Surrogate-model predictions for materials that may not exist (not simulated directly).

Compound  Method  Remark  Effective work function [eV]
crystalline HfTaN2 on top of amorphous HfSiO4  ML-r2SCAN meta-GGA  a learned potential made the glass; this method failed a lab check  4.7
Rh3W on top of amorphous Al2O3, interfacial oxygen 4.5 nm⁻²  ML-r2SCAN meta-GGA  a learned potential made the glass; this method failed a lab check  5.4
crystalline Ta3HfC4 on top of amorphous Al2O3, interfacial oxygen 4.5 nm⁻²  ML-r2SCAN meta-GGA  a learned potential made the glass; this method failed a lab check  4.0
crystalline Ru3Rh on top of amorphous SiO2  ML-r2SCAN meta-GGA  a learned potential made the glass; this method failed a lab check  4.7
Zr3Os on top of amorphous HfO2  ML-r2SCAN meta-GGA  a learned potential made the glass; this method failed a lab check  3.5
RhNb on top of amorphous SiO2  ML-r2SCAN meta-GGA  a learned potential made the glass; this method failed a lab check  4.1
Be3Bi on top of amorphous SiO2  ML-r2SCAN meta-GGA  a learned potential made the glass; this method failed a lab check  3.9
Ta3Mn on top of amorphous HfSiO4  ML-r2SCAN meta-GGA  a learned potential made the glass; this method failed a lab check  4.1
La3Cr on top of amorphous SiO2  ML-r2SCAN meta-GGA  a learned potential made the glass; this method failed a lab check  3.1
crystalline RuTi on amorphous HfSiO4  ML-r2SCAN meta-GGA  a learned potential made the glass; this method failed a lab check  4.2
crystalline PtRu on top of amorphous HfSiO4, interfacial oxygen 7 nm⁻²  ML-r2SCAN meta-GGA  a learned potential made the glass; this method failed a lab check  6.4
Sc3Au on top of amorphous HfO2, interfacial oxygen 4.5 nm⁻²  ML-r2SCAN meta-GGA  a learned potential made the glass; this method failed a lab check  3.4
crystalline VW on amorphous ZrO2  ML-r2SCAN meta-GGA  a learned potential made the glass; this method failed a lab check  3.8
YAl on top of amorphous Al2O3  ML-r2SCAN meta-GGA  a learned potential made the glass; this method failed a lab check  3.5
GaTa on top of amorphous HfO2  ML-r2SCAN meta-GGA  a learned potential made the glass; this method failed a lab check  3.9
Au3Pd on top of amorphous HfO2  ML-r2SCAN meta-GGA  a learned potential made the glass; this method failed a lab check  5.0
crystalline AgTi on top of amorphous Al2O3, interfacial oxygen 7 nm⁻²  ML-r2SCAN meta-GGA  a learned potential made the glass; this method failed a lab check  4.1
crystalline Zr3Ti on top of amorphous ZrO2, interfacial oxygen 4.5 nm⁻²  ML-r2SCAN meta-GGA  a learned potential made the glass; this method failed a lab check  3.5
BeTa on amorphous HfO2 with 7 O/nm² between them  ML-r2SCAN meta-GGA  a learned potential made the glass; this method failed a lab check  3.8
PbNi on top of amorphous HfO2  ML-r2SCAN meta-GGA  a learned potential made the glass; this method failed a lab check  4.2
CaCr on top of amorphous Al2O3, interfacial oxygen 7 nm⁻²  ML-r2SCAN meta-GGA  a learned potential made the glass; this method failed a lab check  3.3
crystalline YZrN2 on top of amorphous HfO2, interfacial oxygen 2 nm⁻²  ML-r2SCAN meta-GGA  a learned potential made the glass; this method failed a lab check  3.9
VW on amorphous HfO2  ML-r2SCAN meta-GGA  a learned potential made the glass; this method failed a lab check  3.8
ZnLa on amorphous SiO2  ML-r2SCAN meta-GGA  a learned potential made the glass; this method failed a lab check  3.1
HfAg on amorphous ZrO2  ML-r2SCAN meta-GGA  a learned potential made the glass; this method failed a lab check  3.7
crystalline NbIrC2 on top of amorphous HfO2, interfacial oxygen 2 nm⁻²  ML-r2SCAN meta-GGA  a learned potential made the glass; this method failed a lab check  5.1
largely disordered Ti on top of amorphous ZrO2  ML-r2SCAN meta-GGA  a learned potential made the glass; this method failed a lab check  3.6
W3Ir on top of amorphous HfSiO4  ML-r2SCAN meta-GGA  a learned potential made the glass; this method failed a lab check  4.4
RuTa on top of amorphous SiO2  ML-r2SCAN meta-GGA  a learned potential made the glass; this method failed a lab check  4.1
Pb3Ni on top of amorphous HfSiO4  ML-r2SCAN meta-GGA  a learned potential made the glass; this method failed a lab check  4.3
Be3Zr on top of amorphous Al2O3  ML-r2SCAN meta-GGA  a learned potential made the glass; this method failed a lab check  3.7
Ta3Co on amorphous ZrO2 with 2 O/nm² between them  ML-r2SCAN meta-GGA  a learned potential made the glass; this method failed a lab check  3.9